Estimated by a model fitted to DFT

4H-SiC, Ni(i)-Al(Si) associate by ML-estimated HSE06 => binding energy (positive if they attract) (Al_Si(-1) + Ni_i(+1) → Al_Si–Ni_i(0)) 0.88 eV